Estimated by a model fitted to DFT

According to surrogate r2SCAN+rVV10, Fm-3m TiC(100) on Pmn21 Cu2HgSiS4(010) (remark: this method failed a lab check: work of separation) has a work of separation per unit area of 0.94 J/m².
According to surrogate r2SCAN+rVV10, the NaCl-type GdSb(100)/trigonal Ti$_6$O(10-10) interface has a work of separation per unit area of 2.8 J/m².
At the surrogate r2SCAN+rVV10 level, Pm-3m ScAl3(110) on Fm-3m CaO(100) (remark: this method failed a lab check: work of separation) shows a work of separation per unit area of 0.95 J/m².
According to surrogate r2SCAN+rVV10, Pm-3m ScPt(110) on Cmce KO(010) (remark: this method failed a lab check: work of separation) has a work of separation per unit area of 1.05 J/m².
According to surrogate r2SCAN+rVV10, the Fe2P-type Pd$_2$Si(10-10)/orthorhombic SrSn(001) interface has a work of separation per unit area of 1.86 J/m².
According to surrogate r2SCAN+rVV10, the normal spinel MgIn$_2$S$_4$(100)/cubic antiperovskite Sr$_3$BiN(110) interface has a work of separation per unit area of 1.38 J/m².
According to surrogate r2SCAN+rVV10, the hexagonal Hf(0001)/orthorhombic Ru$_2$Si(001) interface has a work of separation per unit area of 5.01 J/m².
At the surrogate r2SCAN+rVV10 level, P63/mmc NiSb(10-11) on R-3m Y2C(0001) shows a work of separation per unit area of 2.67 J/m².
At the surrogate r2SCAN+rVV10 level, Pm-3m Ti3AlN(110) on Fm-3m NdTe(100) shows a work of separation per unit area of 2.2 J/m².
According to surrogate r2SCAN+rVV10, P63/mmc Os(0001) on Imm2 SrSi6N8(010) (remark: this method failed a lab check: work of separation) has a work of separation per unit area of 3.2 J/m².
At the surrogate r2SCAN+rVV10 level, P4/nmm Ta2Se(001) on Fm-3m TaC(100) shows a work of separation per unit area of 0.85 J/m².
According to surrogate r2SCAN+rVV10, the rock salt-structured TaN(110)/Al(111) interface (remark: this method has passed no lab check, and failed one on pairs that react) has an interface separation energy of 3.44 J/m².
At the surrogate r2SCAN+rVV10 level, the hexagonal Ru(10-11)/rhombohedral MoS$_2$(0001) interface (remark: this method failed a lab check: work of separation) shows a work of separation per unit area of 1.71 J/m².
At the surrogate r2SCAN+rVV10 level, the A15 W(110)/quartz-type AlAsO$_4$(01-12) interface (remark: this method failed a lab check: work of separation) shows a work of separation per unit area of 3.11 J/m².
At the surrogate r2SCAN+rVV10 level, the cubic LaNi$_2$(111)/rhombohedral Ca$_2$PI(0001) interface (remark: this method failed a lab check: work of separation) shows a work of separation per unit area of 0.55 J/m².
At the surrogate r2SCAN+rVV10 level, Pm-3n V3Si(110) on F-43m BP(110) (remark: this method failed a lab check: work of separation) shows a work of separation per unit area of 4.16 J/m².
According to surrogate r2SCAN+rVV10, P21/m TiS3(10-1) on Cmcm La3TaO7(001) has a work of separation per unit area of 0.76 J/m².
At the surrogate r2SCAN+rVV10 level, the body-centered cubic Li(100)/C49 ZrSi$_2$(010) interface shows a work of separation per unit area of 2.49 J/m².
According to surrogate r2SCAN+rVV10, the cubic Ir(111)/anti-Ruddlesden-Popper Na$_4$OI$_2$(001) interface (remark: this method failed a lab check: work of separation) has a work of separation per unit area of 0.64 J/m².
According to surrogate r2SCAN+rVV10, the cubic Na$_2$Se(110)/trirutile-type MgTa$_2$O$_6$(101) interface has a work of separation per unit area of 0.73 J/m².
At the surrogate r2SCAN+rVV10 level, the monoclinic BaBiO$_3$(010)/tetragonal InGaSb$_2$(100) [zincblende (110)] interface shows a work of separation per unit area of 1.41 J/m².
At the surrogate r2SCAN+rVV10 level, I4/mmm VNi3(112) on Pm-3m NdB6(111) shows a work of separation per unit area of 3.24 J/m².
According to surrogate r2SCAN+rVV10, Fm-3m HgPo(100) on Fd-3m HfMo2(100) has a work of separation per unit area of 3.09 J/m².
According to surrogate r2SCAN+rVV10, P21/c La2Si2O7(011) on P21/m HfS3(001) has a work of separation per unit area of 0.34 J/m².